Estimates for ideal, clean interfaces

film of Cmce CoGe2(111) on P4/mmm PdHg(111)
functional: ML-predicted r2SCAN+rVV10
work of separation: 2.19 J/m²

film of R-3c Al2O3(01-12) on C2/m HgCdO2(11-1)
functional: ML-predicted r2SCAN+rVV10
work of separation: 1.77 J/m²

film of Pnma Ni2Si(001) on I-42d MgGeAs2(001)
functional: ML-predicted r2SCAN+rVV10
remark: this method failed a lab check: work of separation
work of separation: 2.14 J/m²

film of Pm-3m CuAu3(110) on Im-3m Cs(110)
functional: ML-predicted r2SCAN+rVV10
work of separation: 1.24 J/m²

film of Fm-3m YB12(111) on Pm-3m TmTl(111)
functional: ML-predicted r2SCAN+rVV10
work of separation: 3.31 J/m²

Fm-3m Rh(100) on P42/nmc ZrO2(100)
functional: ML-predicted r2SCAN+rVV10
remark: this method failed a lab check: work of separation
work of separation: 1.78 J/m²

film of P21/m TaSe3(001) on Fm-3m Co2MnSi(110)
functional: ML-predicted r2SCAN+rVV10
work of separation: 1.38 J/m²

film of Pm-3n Nb3Pt(110) on Pnma Na2S5(001)
functional: ML-predicted r2SCAN+rVV10
remark: this method failed a lab check: work of separation
work of separation: 3.6 J/m²